Estimates, from a fitted model

ML-estimated highest optical phonon frequency [cm⁻¹]
Cl4MgRb2: 305
GdAl2.3Ga0.7B4O12: 1340
CoEu2O5Sr: 626
K2Pb0.25Pd0.75Cl6: 340
VAg3Te2Se2: 324
Rb0.7Cs0.3AlN4H8: 3361
F6MoRb2: 610
Li2S3Se (P21/c): 447
SnS0.02Se1.98: 269
Ga1.96Al0.04O3: 772
AsCaK: 220
Hg4Mo2I3: 264
AsInS4 (I41/amd): 428
AgS2: 481
AgC2O2Rb: 1842
Ag3TeBrO4: 630
Hf2Sn: 203
Ca2MoNiO6: 802
Mo0.95W0.05Se1.7Te0.32: 357
CLa3Tl: 250
RbFeC2: 1585
GaAs0.88P0.12: 344
Ba2Li3O8PRu: 1007
CaGe3O9Zr: 907
CuK2Mo2O8: 964
Ca0.3468Ba0.0182In0.453S (F-43m): 354
Cu3SeS3Cl: 389
Al2F7LaO: 776
CuHg2O6W: 875
Cs2LiN: 621
P2SSe5Sn2 (R-3): 534
AlO8Ti4: 743